Predictions of a model fitted to DFT for real and hypothetical materials (not simulated directly)

[ML-HSEsol] Mg16Sn8Ge8PN31 (P1): predicted band gap E_g = 2.54 eV
[ML-r2SCAN meta-GGA] Nb3NiSi2 (I4/mcm): K_0 = 209 GPa
[ML-r2SCAN meta-GGA] a-ZrO2 covered by crystalline VWN2, with 2 O/nm² at the interface (remark: a learned potential made the glass; this method failed a lab check): metal gate effective work function = 4.17 eV
[ML-r²SCAN+rVV10] amorphous Nb59Ga41 oxide (remark: a learned potential made the glass): formation energy = -2.53 eV per atom